Ca6As2PN (space group P21/c) | ML-r2SCAN+rVV10 | estimated band gap 1.51 eV
Zn₃CaSi₄ (space group #123) | ML-r2SCAN | estimated band gap 0.00 eV